README: all listed values are machine-learned estimates of what the stated method would give and should not be cited as calculations or measurements. Some random noise has been added.

Next is the Ag interstitial where V₃Ge (relaxed from COD 1538974) meets Si(110) (remark: an idealized interface), where ML-r2SCAN puts the dopant segregation energy (positive if the dopant prefers the semiconductor interior to every interface site) at -2.4 eV.
According to ML-r2SCAN, the solute segregation energy (energy with the dopant at its preferred interface site less that with it in the semiconductor) for the BaGe₆/Si(110) interface with the Sn_Si substitutional defect (remark: an idealized interface) equals -0.2 eV.
Applied to Te at a site normally held by Si at the buried interface of V₃B₂-covered Si(001) (remark: an idealized interface), ML-r2SCAN gives the interface segregation energy (lowest-energy interface site minus semiconductor bulk site) as about -1.86 eV.
For reference, the ML-r2SCAN interface segregation energy for an extra Ni atom between lattice sites where Er meets Si(110) (remark: an idealized interface) is -2.01 eV.
Estimated energy of segregation (dopant at the optimal interface site minus dopant in the semiconductor) for a single Sb atom replacing Si at the TiAl/Si(111) interface (remark: an idealized interface) (ML-r2SCAN): about -0.5 eV.
According to ML-r2SCAN, the segregation energy (final minus initial energy as the dopant leaves the semiconductor interior for the best interface site) for the Au interstitial at the interface between EuSi₂ (ThSi2 type) and SiGe(001) (remark: an idealized interface) equals about -3.09 eV.
The value we adopt for the ML-r2SCAN bulk-to-interface segregation energy of an interface between Zr and Ge(001) containing the O interstitial (remark: an idealized interface) is -2.4 eV.
Entry for the vanadium interstitial where NbGe₂ meets Ge(110) (remark: an idealized interface): ML-r2SCAN segregation energy (negative when the best interface site is more stable than a site inside the semiconductor) = -2.33 eV.
We report the ML-r2SCAN dopant segregation energy for F at an interstitial site at the junction of RhSi and Ge(001) (remark: an idealized interface) as -1.3 eV.
The minimum segregation energy (interface minus semiconductor interior, at the most favourable site) that ML-r2SCAN assigns to the N-on-Si substitution at the Si(111) face beneath a layer of MoAl₅ (relaxed from COD 1522874) (remark: an idealized interface) is -1.7 eV.
Modelling an interstitial vanadium atom at the junction of NiSi₂ and Si(110) (remark: an idealized interface) with ML-r2SCAN, one finds that the segregation energy (negative when the best interface site is more stable than a site inside the semiconductor) is -2.6 eV.
The ML-r2SCAN prediction for the segregation energy (negative when the best interface site is more stable than a site inside the semiconductor) of the Sc_i defect sitting between the Hf₅Si₃ film and the Ge(110) surface (remark: an idealized interface) is -2.4 eV.
Property: segregation energy (best interface site versus semiconductor bulk, negative values favour pile-up); system: a single Zn interstitial at the interface between Ta₂AlC and Si(001) (remark: an idealized interface); ML-r2SCAN value: -2.06 eV.
Result for the Mg_Si substitutional defect at the junction of Ti and Si(001) (remark: an idealized interface), ML-r2SCAN level, segregation energy per atom (most stable interface position minus a position inside the semiconductor): -3.2 eV.
ML-r2SCAN segregation energy per atom (most stable interface position minus a position inside the semiconductor) for HfGa₃ (relaxed from COD 1522705) on Si(110) with an extra Pd atom between lattice sites at the interface (remark: an idealized interface): -1.9 eV.
